Predictions of a model fitted to DFT for known or invented materials (not calculations).

At the ML-DFT-r2SCAN level, O8PbSi3 (No. 121) (300 K) shows an ω at 50% κ_ph accumulation of 96 cm⁻¹.

At the ML-DFT-r2SCAN level, AsMgPSn (No. 9) (300 K) shows an ω at 50% κ_ph accumulation of 38.5 cm⁻¹.

At the ML-DFT-r2SCAN level, Ba3In4O9 (No. 148) (300 K) shows an ω at 50% κ_ph accumulation of 53.2 cm⁻¹.

At the ML-DFT-r2SCAN level, O5Si2Zn (No. 66) (300 K) shows an ω at 50% κ_ph accumulation of 75.5 cm⁻¹.

According to ML-r²SCAN+rVV10, Na2AgPSe4 (I-4) (at 300 K) has an ω at 50% κ_ph accumulation of 28.9 cm⁻¹.

According to ML-DFT-r2SCAN, Hf3As4PbO14 (P-42m) (at 300 K) has an ω at 50% κ_ph accumulation of 42.5 cm⁻¹.

According to ML-DFT-r2SCAN, Co2(PO4)(OH) (cobalt hydroxyphosphate) (No. 14) (300 K) has an ω at 50% κ_ph accumulation of 59.4 cm⁻¹.

At the ML-DFT-r2SCAN level, Na2S4SbSc (No. 74) (300 K) shows an ω at 50% κ_ph accumulation of 52.5 cm⁻¹.

At the ML-r²SCAN+rVV10 level, AsBOSe3 (No. 12) (300 K) shows an ω at 50% κ_ph accumulation of 47.7 cm⁻¹.

At the ML-DFT-r2SCAN level, HfRuIrAl (F-43m) (at 300 K) shows an ω at 50% κ_ph accumulation of 81.8 cm⁻¹.

At the ML-r²SCAN+U level, MnO4Sn (No. 65) (300 K) shows an ω at 50% κ_ph accumulation of 109 cm⁻¹.

According to ML-DFT-r2SCAN, FLa4Na5O16Si4 (No. 82) (300 K) has an ω at 50% κ_ph accumulation of 47.9 cm⁻¹.

At the ML-DFT-r2SCAN level, CsN7P4 (No. 15) (300 K) shows an ω at 50% κ_ph accumulation of 78.3 cm⁻¹.

According to ML-r²SCAN+U, Ba8O21Ti6 (No. 129) (300 K) has an ω at 50% κ_ph accumulation of 59.2 cm⁻¹.

At the ML-r²SCAN+rVV10 level, AgCaSe3Y (No. 11) (300 K) shows an ω at 50% κ_ph accumulation of 32.1 cm⁻¹.

At the ML-r²SCAN+U level, Ca3HfO9Ti2 (No. 5) (300 K) shows an ω at 50% κ_ph accumulation of 80.8 cm⁻¹.

According to ML-DFT-r2SCAN, CuGaSSe (No. 9) (300 K) has an ω at 50% κ_ph accumulation of 36.0 cm⁻¹.

According to ML-r²SCAN+U, SrCr2O(AsO4)2 (Pnma) (at 300 K) has an ω at 50% κ_ph accumulation of 62.6 cm⁻¹.

At the ML-r²SCAN+rVV10 level, BaP (No. 61) (300 K) shows an ω at 50% κ_ph accumulation of 34.8 cm⁻¹.

At the ML-r²SCAN+rVV10 level, CdMg2S3 (No. 43) (300 K) shows an ω at 50% κ_ph accumulation of 33.0 cm⁻¹.

According to ML-r²SCAN+rVV10, Ga4GeSb2Se (No. 121) (300 K) has an ω at 50% κ_ph accumulation of 42.2 cm⁻¹.

According to ML-r²SCAN+rVV10, Cs2K4Mo3O6Se6 (No. 15) (300 K) has an ω at 50% κ_ph accumulation of 23.7 cm⁻¹.

According to ML-DFT-r2SCAN, B3Cl5Cr5O5Sc2 (No. 2) (300 K) has an ω at 50% κ_ph accumulation of 52.3 cm⁻¹.

At the ML-r²SCAN+U level, Rb2Nb6VBr18 (Pmm2) (at 300 K) shows an ω at 50% κ_ph accumulation of 27.8 cm⁻¹.